formula, space group, case, functional, work function [eV]
NTi₂, "Cmcm, #63", (021) surface, ML-DFT (PBEsol), 3.6
Ca₃O₆Ru, "R-3, #148", (13-44) surface, ML-DFT (r2SCAN), 4.6